Output of a DFT surrogate for materials that may not exist (not first-principles results):

YSc3(BO3)4 (C2/c), (10-2) surface | ML-DFT (r2SCAN) | surface energy per unit area 1.0 J/m^2
triclinic Be1 Sb2 Si1 (#2), (0 0 1) face | ML-r²SCAN+rVV10 | surface energy per unit area 0.7 J/m^2
tetragonal Ba1 Ca1 S2 (#129), (2 1 0) face | ML-DFT (r2SCAN) | surface energy per unit area 0.5 J/m^2
tetragonal Cd2 Pd1 S2 Se12 Zn8 (#139), (0 0 1) face | ML-DFT (r2SCAN) | surface energy per unit area 0.4 J/m^2
Tl2CdGeSe4 (C2/c), (11-1) surface | ML-r²SCAN+rVV10 | surface energy per unit area 0.3 J/m^2
orthorhombic Cs1 S4 Si1 Y1 (#19), (0 0 1) face | ML-r²SCAN+rVV10 | surface energy per unit area 0.2 J/m^2
hexagonal Co13 Se3 (#187), (10-10) face | ML-DFT (r2SCAN) | surface energy per unit area 0.6 J/m^2
hexagonal Ba1 Cu1 Si1 (#194), (20-21) face | ML-DFT (PBEsol) | surface energy per unit area 0.8 J/m^2
BiInO3 (Pbam), (100) surface | ML-r²SCAN+rVV10 | surface energy per unit area 1.1 J/m^2
trigonal Al1 Cu2 Ga1 O4 (#164), (21-32) face | ML-DFT (r2SCAN) | surface energy per unit area 1.3 J/m^2
monoclinic Fe2 Ir1 Ru2 Ti1 (#12), (1 0 0) face | ML-DFT (r2SCAN) | surface energy per unit area 2.5 J/m^2
triclinic Ba1 Mg1 O5 W1 (#2), (1 0 -1) face | ML-DFT (r2SCAN) | surface energy per unit area 0.7 J/m^2